Neural-network predictions for materials that may not exist:

| compound | symmetry | system | method | valence band maximum below the vacuum level [eV] |
|---|---|---|---|---|
| HgZnSe2 | P-4m2 | (110) surface, from the bulk band edges | ML-r2SCAN+rVV10 | 5.61 |
| La2O2Se | I4/mmm | (001) surface, from the bulk band edges | ML-r²SCAN | 6.31 |
| GeSi<sub>5</sub> | Pbam, no. 55 | (601) facet, from the bulk band edges | ML-HSE | 5.19 |
| YBi<sub>2</sub>O<sub>4</sub>Cl | P4/mmm, no. 123 | (201) facet, from the bulk band edges | ML-r²SCAN | 5.95 |
| CoO | P4/nmm | (103) surface, from the bulk band edges | ML-HSE | 5.53 |
| GdZr6NbO16 | P1 | (21-3) surface, from the bulk band edges | ML-r²SCAN | 6.84 |
| yttrium gallium oxide (YGaO<sub>3</sub>) | Pnma, no. 62 | (102) facet, from the bulk band edges | ML-HSE | 7.90 |
| Sc2MoO6 | Pca21 | (110) surface, from the bulk band edges | ML-r²SCAN | 7.73 |